Q: What does ML-r2SCAN+rVV10 give for a (01-11)-oriented surface of HgBeSe2 (P3121)?
A: The estimated forbidden gap width at the crystal surface is 1.57 eV.

Task: estimate the ML-r2SCAN meta-GGA result for a (22-1)-oriented surface of lanarkite-type Pb2O(SeO4).
Answer: estimated forbidden gap width at the crystal surface 3.13 eV

Q: What does ML-r2SCAN meta-GGA give for a (010)-oriented surface of Sr2VN3 (C2/c)?
A: The estimated forbidden gap width at the crystal surface is 1.57 eV.

Q: What does ML-r2SCAN+U give for the (10-2) surface of Mg2HfO4 (C2/m)?
A: The estimated forbidden gap width at the crystal surface is 4.12 eV.

Task: estimate the ML-r2SCAN meta-GGA result for a (120)-oriented surface of SiNH (Pmn21).
Answer: estimated forbidden gap width at the crystal surface 3.21 eV

Task: estimate the ML-r2SCAN meta-GGA result for the (112) surface of AgBF4 (Cmcm).
Answer: estimated forbidden gap width at the crystal surface 3.29 eV

Q: What does ML-r2SCAN meta-GGA give for the (010) surface of Ba2Co2O5 (Cc)?
A: The estimated forbidden gap width at the crystal surface is 0.82 eV.

Task: estimate the ML-r2SCAN meta-GGA result for the (101) surface of LuVSe4 (I41/amd).
Answer: estimated forbidden gap width at the crystal surface 0.70 eV